# Values estimated by a neural network for known or invented materials

ML-r²SCAN run on SrIr3B in Ima2 finished: mean field temperature = 93 K